Predictions of a model fitted to DFT for materials that may not exist (not first-principles results)

formula	theory	hole barrier from InTaO4 into Cs2PtCl6 [eV]
InTaO4(010) [P2/c]/Cs2PtCl6(111) [Fm-3m] heterojunction	ML-r2SCAN+rVV10 with HSE06 band edges	0.26